{"compound": "fcc Rh", "system": "dilute Si impurity", "method": "ML-r²SCAN", "enthalpy of solution from the pure element [eV]": -1.57}